Estimates, from a fitted model

Columns: ML-estimated fundamental band gap [eV]; ML-estimated tensile modulus [gigapascals]
Zn$_2$Sb$_{0.8}$P$_{0.2}$N$_3$: 2.04 190
Br$_4$F$_2$Li$_2$Pd: 1.41 24.1
O$_4$Se$_3$Sr$_4$: 1.95 65
CaF$_4$Rh$_2$: 1.83 80
O$_2$PdRb$_2$: 1.93 74
Be0.25Mg0.75Te: 3.36 42.5
Cl$_3$H$_6$InO$_2$Se: 3.71 18.3
Zr$_{0.98}$Cr$_{0.02}$O$_2$: 5.09 246